Surrogate-model predictions

Task: estimate the ML-estimated r²SCAN+rVV10 result for tetragonal Ca4Sb2O (001) covered by tetragonal Sn (101) (remark: this method failed a lab check: work of separation).
Answer: work of interfacial separation 0.82 J m-2

Q: What does ML-estimated r²SCAN+rVV10 give for P63/mmc Zr(10-11) on I4/mmm SrGa4(112)?
A: The work of interfacial separation is 2.5 J m-2.

Task: estimate the ML-estimated r²SCAN+rVV10 result for hexagonal InN (0001)A covered by cubic LaNi2 (100) (remark: this method failed a lab check: work of separation).
Answer: work of interfacial separation 3.18 J m-2

Q: What does ML-estimated r²SCAN+rVV10 give for rhombohedral NaLuS2 (10-14) covered by orthorhombic K2Se3 (010)?
A: The work of interfacial separation is 0.5 J m-2.

Task: estimate the ML-estimated r²SCAN+rVV10 result for P63/mmc Ho(10-10) on Ibam Ba2ZnSb2(110) (remark: this method failed a lab check: work of separation).
Answer: work of interfacial separation 1.19 J m-2

Task: estimate the ML-estimated r²SCAN+rVV10 result for Fm-3m Pd(100) on P4/nmm TaMoN(001).
Answer: work of interfacial separation 2.9 J m-2

Q: What does ML-estimated r²SCAN+rVV10 give for rhombohedral RbIO3 (11-20) covered by tetragonal Nb5Ge3 (110) (remark: this method failed a lab check: work of separation)?
A: The work of interfacial separation is 3.27 J m-2.

Q: What does ML-estimated r²SCAN+rVV10 give for cubic CrN (100) covered by lorándite TlAsS2 (001)?
A: The work of interfacial separation is 0.8 J m-2.

Task: estimate the ML-estimated r²SCAN+rVV10 result for β-Li3Sb (110) covered by cubic LaRu2 (110) (remark: this method failed a lab check: work of separation).
Answer: work of interfacial separation 1.9 J m-2

Task: estimate the ML-estimated r²SCAN+rVV10 result for pyroxene-type BiGaO3 (100) covered by orthorhombic Y3Ge4 (001) (remark: this method failed a lab check: work of separation).
Answer: work of interfacial separation 2.29 J m-2

Q: What does ML-estimated r²SCAN+rVV10 give for cuprite Cu2O (111) covered by hexagonal Pt2B (10-10) (remark: this method failed a lab check: work of separation)?
A: The work of interfacial separation is 2.28 J m-2.

Task: estimate the ML-estimated r²SCAN+rVV10 result for cubic MgPd (110) covered by cubic LaPt2 (110).
Answer: work of interfacial separation 2.37 J m-2